compound & symmetry & theory & estimated logarithmic volume derivative of the minimum direct bandgap [eV] \\
\hline
hexagonal CaBr2 & P-62m & ML-r²SCAN+rVV10 & 1.7 \\
monoclinic MoO5Te & P2_1/c & ML-r²SCAN+rVV10 & 2.3 \\